| crystal | symmetry | system | method | remark | result |
|---|---|---|---|---|---|
| AsO4Sb | #11 | Ga_Sb center | ML-hybrid DFT (HSE06) | further charges may be stable | (-/0) thermodynamic transition level above the valence band edge 2.86 eV |
| LaBiO2Br2 | P4mm | (102) surface | ML-r2SCAN+rVV10 | - | VBM depth below vacuum 6.19 eV |
| FeO8Se2Sr | #2 | temperature: 300 K | ML-r2SCAN+U | - | lattice thermal conductivity without isotope scattering 1.59 W/mK |
| TaS2/4H-SiC(000-1) | - | - | ML-DFT (r2SCAN) | - | interfacial energy σ 1.48 J/m2 |
| AlGa6Zr5 | #71 | - | ML-DFT (r2SCAN) | - | ωp 4.03 eV |
| In0.5625Al0.4375As/In0.8125Al0.1875As0.75P0.25 on InP(001) | - | - | ML-HSE06+SOC | this method failed a lab check | conduction band discontinuity ΔEc (positive if higher in In0.8125Al0.1875As0.75P0.25) -0.23 eV |
| C2Cl10KLa5 | #14 | - | ML-DFT (r2SCAN) | - | optical dielectric constant calculated with r2SCAN 4.06 |
| K4NpO12U3 | #229 | - | ML-r2SCAN+U | - | conduction-band effective mass 8.3 m_e |
| Ca2PtSi2 | #127 | (001) facet | ML-DFT (r2SCAN) | - | work function φ 2.59 eV |
| NZr2 | #123 | neutral V_N center, N-rich growth conditions | ML-DFT (r2SCAN) | - | E_f 3.93 eV |
| a-Al2O3 covered by Mg3Nb | - | - | ML-DFT (r2SCAN) | a learned potential made the glass | unrelaxed work of separation 1.59 J/m2 |
| MnP2Zn2 | #164 | (01-11) facet, from the bulk band edges | ML-hybrid DFT (HSE06) | - | VBM depth below vacuum 4.57 eV |
| monolayer GaTe on NbN(100) | - | - | ML-r2SCAN+rVV10 with HSE06 band edges | this method failed a lab check | electron injection barrier 0.28 eV |
| Cd6Ge3O15Te2 | #15 | - | ML-PBEsol+U | without LO-TO splitting | maximum zone-center phonon frequency (no LO-TO splitting) 814 cm^-1 |
| Ni impurity in Ir at T = 600 K | - | - | ML-DFT (r2SCAN) | - | segregation free energy at grain boundaries (ΔF_seg) -0.22 eV |
| PtSb2S4 | Pnma | (011) surface | ML-r2SCAN+rVV10 | - | VBM depth below vacuum 5.38 eV |
| Ag2Bi9Te4Se3S6 | P-6m2 | - | ML-r2SCAN+rVV10 | - | ωp 1.75 eV |
| interface of β-Al0.75In0.25GaO3 with β-Al0.75In0.5Ga0.75O3 grown on β-Al0.5Ga1.5O3(001) | - | - | an ML model of a dielectric-dependent hybrid+SOC | this method failed a lab check | conduction band discontinuity ΔEc (positive if higher in β-Al0.75In0.5Ga0.75O3) -0.42 eV |
| NiAl(110) coating on spinel-structured ZnGa2O4(001) | - | - | ML-r2SCAN+rVV10 with HSE06 band edges | - | electron injection barrier 0.59 eV |
| AgS2Sc | #166 | H_i center | an ML model of the study of a defect (r2SCAN+rVV10, against HSE06's band edges, with one trapped carrier's self-interaction removed) | further charges may be stable | defect formation energy for a midgap Fermi level, minimized over the allowed atomic chemical potentials 1.75 eV |
| As3KMg3Rb2 | #1 | paired Mg-on-K and K-on-Mg antisites, charge: 0 | ML-DFT (r2SCAN) | - | total energy change on exchanging the positions of two nearby atoms 1.35 eV |
| Ca6InGa | I4/mmm | (001) surface | ML-RPBE | - | *CO adsorption energy ΔE from RPBE -1.38 eV |
| 1L-MoSSe (Se side down)/RhTe2 | - | - | ML-r2SCAN+rVV10 with HSE06 band edges | this method failed a lab check | electron injection barrier 1.19 eV |
| Mg2RhIrIn2 | P42/nnm | (110) surface | ML-DFT (LDA) | - | work function φ 4.13 eV |